# Estimates from a network trained on simulations for possibly hypothetical materials (not first-principles results)

We ran ML-r2SCAN on monoclinic nickel platinum telluride (Ni5PtTe4) in Pm, #6 and found that its phonon-limited resistivity at 300 K is 28.1 μΩ cm.
We ran ML-r2SCAN on ThSi in Pnma and found that its phonon-limited resistivity at 300 K is 60 μΩ cm.
We ran ML-r2SCAN on HfH2 in I4/mmm and found that its phonon-limited resistivity at 300 K is 14.2 μΩ cm.
We ran ML-r2SCAN on orthorhombic intermetallic La3Pd2Pt in Pnma, #62 and found that its phonon-limited resistivity at 300 K is 92 μΩ cm.
We ran ML-r2SCAN on cubic magnesium antimonide (MgSb3) in Pm-3m, #221 and found that its phonon-limited resistivity at 300 K is 24.9 μΩ cm.
We ran ML-r2SCAN on cubic sodium strontium bismuth oxide (Na3SrBi4O12) in Im-3, #204 and found that its phonon-limited resistivity at 300 K is 29.8 μΩ cm.
When monoclinic intermetallic Sc4ZrBa4 in C2/m, #12 is calculated with ML-r2SCAN, the phonon-limited resistivity at 300 K is 151 μΩ cm.
We ran ML-r2SCAN on tetragonal intermetallic BaBe3 in P4/mmm, #123 and found that its phonon-limited resistivity at 300 K is 38.1 μΩ cm.
When MgTi6Cr2N9 in Fm-3m is calculated with ML-r2SCAN, the phonon-limited resistivity at 300 K is 54 μΩ cm.
We ran ML-r2SCAN on Ca7LaSi8Ni8 in Pnma and found that its phonon-limited resistivity at 300 K is 57 μΩ cm.
When rhombohedral intermetallic Ba4NiAu in R-3, #148 is calculated with ML-r2SCAN, the phonon-limited resistivity at 300 K is 77 μΩ cm.
We ran ML-r2SCAN on SmHgSn in P63/mmc and found that its phonon-limited resistivity at 300 K is 63 μΩ cm.
When Ti2TaP2 in P4/mbm is calculated with ML-r2SCAN, the phonon-limited resistivity at 300 K is 37.1 μΩ cm.
When orthorhombic intermetallic Fe4CrOs in Cmmm, #65 is calculated with ML-r2SCAN, the phonon-limited resistivity at 300 K is 21.1 μΩ cm.
When PuTiGeMo6O15 in F-43m is calculated with ML-r2SCAN, the phonon-limited resistivity at 300 K is 127 μΩ cm.
When hexagonal intermetallic PuCuAl in P-62m, #189 is calculated with ML-r2SCAN, the phonon-limited resistivity at 300 K is 107 μΩ cm.